At the ML-r²SCANh level, PbGe$_{51}$ (R3, rhombohedral) shows an estimated band gap E$_{g}$ of 0.73 eV.
At the ML-r²SCAN+rVV10 level, amorphous Si72Y25N3 oxynitride with 50% N (remark: a learned potential made the glass) shows a Young's modulus of 141 GPa.
At the ML-r2SCAN meta-GGA level, the GaP(110)/Sc$_{2}$Sb interface shows an interface energy E$_{int}$ of -0.56 J m⁻².
At the ML-r²SCAN+rVV10 level, a monoclinic Ni$_{3}$Sn$_{4}$(001)/tetragonal ZrSiSe(001) stack (remark: this method failed a lab check) shows a work of separation W$_{sep}$ of 0.70 J m⁻².
At the ML-r²SCAN+rVV10 level, Ge and Ga on each other's sites in GaGeSe3 (P-31m) (charge: 0) shows a formation energy of a close antisite pair of 1.38 eV.
At the ML-r2SCAN meta-GGA level, Mg$_{8}$Zn$_{3}$SnTe$_{12}$ (P1, triclinic) shows a clamped-ion permittivity ε$_{∞}$ computed with the r2SCAN functional of 6.08.
At the ML-r²SCAN with hybrid band edges level, an AlN gate dielectric on Si (remark: a learned potential made the glass; this method failed a lab check) shows an E$_{c}$(AlN) - E$_{c}$(Si) of 0.88 eV.
At the ML-r2SCAN meta-GGA level, Li$_{2}$AgSiO$_{4}$ (I-42m, tetragonal) shows a heat of formation of -2.01 eV per atom.